{"formula": "Te60Ga23Hf10Se7 glass", "xc": "ML-r2SCAN+rVV10", "remark": "a learned potential made the glass", "elastic modulus [GPa]": 27}
{"formula": "Nb0.58Y0.34Al0.08O1.2N0.59 glass", "xc": "ML-r2SCAN+rVV10", "remark": "a learned potential made the glass", "elastic modulus [GPa]": 121}
{"formula": "Ni72Al28 glass", "xc": "ML-DFT (r2SCAN)", "remark": "a learned potential made the glass; the modulus is about 15% above a fully relaxed glass's", "elastic modulus [GPa]": 125}
{"formula": "Al2O3-BaO glass (molar ratio 78.6:21.4)", "xc": "ML-r2SCAN+rVV10", "remark": "a learned potential made the glass", "elastic modulus [GPa]": 119}
{"formula": "W41Mo26Ta17Al16 glass", "xc": "ML-DFT (r2SCAN)", "remark": "a learned potential made the glass; the modulus is about 15% above a fully relaxed glass's", "elastic modulus [GPa]": 189}
{"formula": "Se65Ge26Ga9 glass", "xc": "ML-r2SCAN+rVV10", "remark": "a learned potential made the glass", "elastic modulus [GPa]": 20}
{"formula": "Se62Te22Ge12As4 glass", "xc": "ML-r2SCAN+rVV10", "remark": "a learned potential made the glass", "elastic modulus [GPa]": 15}
{"formula": "Te52Se29In19 glass", "xc": "ML-r2SCAN+rVV10", "remark": "a learned potential made the glass", "elastic modulus [GPa]": 23}
{"formula": "Ga38Si37Te25 glass", "xc": "ML-r2SCAN+rVV10", "remark": "a learned potential made the glass", "elastic modulus [GPa]": 66}
{"formula": "S51Si20Te18Al11 glass", "xc": "ML-r2SCAN+rVV10", "remark": "a learned potential made the glass", "elastic modulus [GPa]": 18}
{"formula": "amorphous Si93Al7 oxynitride with 85% N", "xc": "ML-r2SCAN+rVV10", "remark": "a learned potential made the glass", "elastic modulus [GPa]": 235}
{"formula": "ZnO-MgO-SnO2 glass (molar ratio 86:8:6)", "xc": "ML-r2SCAN+rVV10", "remark": "a learned potential made the glass", "elastic modulus [GPa]": 96}
{"formula": "Se87Al9As4 glass", "xc": "ML-r2SCAN+rVV10", "remark": "a learned potential made the glass", "elastic modulus [GPa]": 14}
{"formula": "Se36In35Sn29 glass", "xc": "ML-r2SCAN+rVV10", "remark": "a learned potential made the glass", "elastic modulus [GPa]": 36}
{"formula": "SiO2-HfO2-K2O glass (molar ratio 73.2:23.7:3.1)", "xc": "ML-r2SCAN+rVV10", "remark": "a learned potential made the glass", "elastic modulus [GPa]": 66}
{"formula": "amorphous Ta83Si17 oxynitride with 38% N", "xc": "ML-r2SCAN+rVV10", "remark": "a learned potential made the glass", "elastic modulus [GPa]": 127}
{"formula": "Ga2O3-SnO2-SiO2 glass (molar ratio 35.1:37.8:27)", "xc": "ML-r2SCAN+rVV10", "remark": "a learned potential made the glass", "elastic modulus [GPa]": 107}
{"formula": "W71B29 glass", "xc": "ML-DFT (r2SCAN)", "remark": "a learned potential made the glass; the modulus is about 15% above a fully relaxed glass's", "elastic modulus [GPa]": 279}
{"formula": "amorphous Si55Al26Ti19 oxide", "xc": "ML-r2SCAN+rVV10", "remark": "a learned potential made the glass", "elastic modulus [GPa]": 77}
{"formula": "amorphous Zr57Si43 oxynitride with 54% N", "xc": "ML-r2SCAN+rVV10", "remark": "a learned potential made the glass", "elastic modulus [GPa]": 148}
{"formula": "Mo53B29Ti10Y8 glass", "xc": "ML-DFT (r2SCAN)", "remark": "a learned potential made the glass; the modulus is about 15% above a fully relaxed glass's", "elastic modulus [GPa]": 174}
{"formula": "TiO2-Sc2O3-SnO2 glass (molar ratio 79.1:7:13.9)", "xc": "ML-r2SCAN+rVV10", "remark": "a learned potential made the glass", "elastic modulus [GPa]": 126}
{"formula": "amorphous As7Ba53S40", "xc": "ML-r2SCAN+rVV10", "remark": "a learned potential made the glass", "elastic modulus [GPa]": 31}
{"formula": "Ti59B30Ta11 glass", "xc": "ML-DFT (r2SCAN)", "remark": "a learned potential made the glass; the modulus is about 15% above a fully relaxed glass's", "elastic modulus [GPa]": 162}